# Properties predicted by machine learning for known or invented materials

We ran ML-r²SCAN with HSE06 band edges on a Ga vacancy defect in GaCa$_2$BaO$_4$F [I4/mcm] (remark: further charges may be stable) and found that its transition level above valence band (0/-1) is 1.86 eV.
When an As vacancy defect in AlInAg$_2$K$_4$As$_4$ [I222] is calculated with ML-r²SCAN with HSE06 band edges (remark: further charges may be stable), the transition level above valence band (0/-1) is 0.99 eV.
When Cu at the Na position in PdNa$_4$P$_2$S$_8$ [P-1] is calculated with ML-r²SCAN with HSE06 band edges (remark: further charges may be stable), the transition level above valence band (0/-1) is 2.65 eV.
When K on F's site in K5TiWO2F11 [Cm] is calculated with ML-HSE06 (remark: further charges may be stable), the transition level above valence band (0/-1) is 5.14 eV.
We ran ML-HSE06 on Cu vacancy in Cu2HgGeS4 [Pmn21] (remark: further charges may be stable) and found that its transition level above valence band (0/-1) is 0.04 eV.
We ran ML-HSE06 on Sn at the Sb position in AlCdSbTe [R3m] (remark: further charges may be stable) and found that its transition level above valence band (0/-1) is 0.31 eV.
We ran ML-r²SCAN with HSE06 band edges on an As vacancy defect in RuSbAs [Pmn2$_1$] (remark: further charges may be stable) and found that its transition level above valence band (0/-1) is 0.41 eV.
We ran ML-r²SCAN with HSE06 band edges on an O vacancy defect in Cd$_2$MgO$_3$ [Cmcm] (remark: further charges may be stable) and found that its transition level above valence band (0/-1) is 2.47 eV.
We ran ML-HSE06 on a Mo antisite on the Sc site in Mo$_2$ScRbO$_8$ [C2/m] (remark: further charges may be stable) and found that its transition level above valence band (0/-1) is 4.69 eV.
When N at the P position in ZnSiAsP [Cc] is calculated with ML-r²SCAN with HSE06 band edges (remark: further charges may be stable), the transition level above valence band (0/-1) is 1.67 eV.
We ran ML-DD-RSH-CAM on a Zn antisite on the P site in Zn$_3$AsP [P2$_1$/m] (remark: further charges may be stable) and found that its transition level above valence band (0/-1) is 0.33 eV.
When a H interstitial in BiNiSc [F-43m] is calculated with ML-HSE06 (remark: further charges may be stable), the transition level above valence band (0/-1) is 0.15 eV.
We ran ML-DD-RSH-CAM on N at the Se position in Ga$_2$Ag$_2$Se$_3$S [C2] (remark: further charges may be stable) and found that its transition level above valence band (0/-1) is 0.44 eV.
When interstitial Pd in Na2PdH6 [Fm-3m] is calculated with ML-DD-RSH-CAM (remark: further charges may be stable), the transition level above valence band (0/-1) is 4.94 eV.
When Ga on As's site in GaAs [F-43m] is calculated with ML-HSE06 (remark: further charges may be stable), the transition level above valence band (0/-1) is 0.44 eV.
We ran ML-HSE06 on B on Ge's site in Ag2HgGeTe2S2 [C2] (remark: further charges may be stable) and found that its transition level above valence band (0/-1) is 0.08 eV.
When Sr on Y's site in Y2Ge2O7 [Fd-3m] is calculated with ML-r²SCAN with HSE06 band edges (remark: further charges may be stable), the transition level above valence band (0/-1) is 1.19 eV.
When Co at the Mg position in AlZnMgNaS$_4$ [P-42c] is calculated with ML-r²SCAN+rVV10 with HSE06 band edges (remark: further charges may be stable), the transition level above valence band (0/-1) is 3.35 eV.
When N at the Te position in Y$_2$Ca$_2$Te$_5$ [P-3m1] is calculated with ML-HSE06 (remark: further charges may be stable), the transition level above valence band (0/-1) is 0.07 eV.
We ran ML-r²SCAN with HSE06 band edges on Co at the S position in IrBiS [P2$_1$3] (remark: further charges may be stable) and found that its transition level above valence band (0/-1) is 0.58 eV.
When Fe at the Ga position in AlGaSrS$_4$ [P4/nbm] is calculated with ML-HSE06 (remark: further charges may be stable), the transition level above valence band (0/-1) is 2.16 eV.
We ran ML-HSE06 on Be at the B position in TaCsB$_2$O$_6$ [Pmn2$_1$] (remark: further charges may be stable) and found that its transition level above valence band (0/-1) is 1.08 eV.
When a Te vacancy defect in Sn$_2$Bi$_2$Te$_5$ [P-3m1] is calculated with ML-DD-RSH-CAM (remark: further charges may be stable), the transition level above valence band (0/-1) is 0.29 eV.
We ran ML-r²SCAN+rVV10 with HSE06 band edges on a Cu antisite on the Ga site in Ga$_2$CuAsS$_2$ [I-4m2] (remark: further charges may be stable) and found that its transition level above valence band (0/-1) is 0.19 eV.